Machine-learning estimates, not calculations

Formula & Method & Remark & Work of separation [J/m²] \\
\hline
fcc Pd (111)/tetragonal MoO$_{2}$ (001) stack & ML-r²SCAN+rVV10 & - & 2.13 \\
orthorhombic Ta$_{5}$B$_{6}$ (010)/monoclinic Y$_{2}$Si$_{2}$O$_{7}$ (110) stack & ML-r²SCAN+rVV10 & this method failed a lab check: work of separation & 1.49 \\
cubic ZrMo$_{2}$ (100)/Ruddlesden-Popper Ca$_{3}$Ti$_{2}$O$_{7}$ (100) stack & ML-r²SCAN+rVV10 & this method failed a lab check: work of separation & 2.1 \\
hexagonal TaB$_{2}$ (10$\bar{1}$1)/tetragonal Ti$_{2}$N (110) stack & ML-r²SCAN+rVV10 & - & 3.72 \\
C49 ZrSi$_{2}$ (010)/orthorhombic SiSe$_{2}$ (010) stack & ML-r²SCAN+rVV10 & this method failed a lab check: work of separation & 1.28 \\
cubic LaRu$_{2}$ (110)/tetragonal Ga$_{2}$Te$_{5}$ (101) stack & ML-r²SCAN+rVV10 & this method failed a lab check: work of separation & 2.66 \\
β′-TaRu (101)/hexagonal Ho (0001) stack & ML-r²SCAN+rVV10 & - & 3.56 \\
P6322 Ni3N(11-21) on P42/mnm RuO2(100) & ML-r²SCAN+rVV10 & - & 2.17 \\